Surrogate-model predictions

Crystal, Case, Method, Remark, Transition level above valence band (+2/+1) [eV]
wurtzite AlN, nearest-neighbour configuration of an empty Al lattice site and substitutional C on the Al site, ML-HSE06, shallow levels aren't counted, 0.54
polar orthorhombic HfO2, one W atom in place of a host Hf atom immediately neighbouring an extra Hf atom between lattice sites, ML-estimated HSE06, shallow levels aren't counted, 4.1